1. junction between NaTaxSb1−xO3 (x = 0.75) and LaAlxY1−xO3 (x = 0.75), pseudomorphic on Ba0.5Pb0.5Zr0.5Ge0.5O3(001): an ML model of a dielectric-dependent hybrid + SOC (remark: this method failed a lab check) valence band offset ΔE_v (positive if lower in LaAl0.75Y0.25O3) -0.21 eV